Approximate values from a learned model for possibly hypothetical materials (not simulated directly)

ML-DFT-r2SCAN predicts that CORh2(10-10) [P63mc] has an E_surf of 1.3 J/m^2.

ML-r²SCAN+rVV10 gives amorphous Ag43Pb28Te29 (remark: a learned potential made the glass) a density of 8.2 g/cc.

ML-DFT-r2SCAN gives a-SiO2/(La,Mo)Ox/a-HfO2 (La:Mo = 50:50 in the interlayer) (remark: a learned potential made the glass; this method failed a lab check; the HfO2 is largely crystalline) a threshold voltage shift of -0.44 V.

ML-r²SCAN with HSE06 band edges predicts that N-terminated diamond(110) with a V3Sn overlayer (remark: this method failed a lab check) has an n-SBH of 2.6 eV.

ML-DFT-r2SCAN gives a-ZrO2 with a largely disordered AlHf metal gate, with 2 O/nm² at the interface (remark: a learned potential made the glass; this method failed a lab check) an effective work function of 3.6 eV.

ML-r²SCAN with HSE06's shift gives amorphous Si78B10Al9La3 oxide (remark: a learned potential made the glass; this method failed a lab check) an estimated optical gap E_opt from Tauc extrapolation of 7.0 eV.

ML-DD-r²SCANH predicts that the manganese aluminum silicide MnAl2Si [P21/c] has an estimated band-gap energy of 0.6 eV.

ML-r²SCAN+U predicts that TeIn2TiO6 [R3] (at 300 K) has an isotopically pure κph of 3 W/m·K.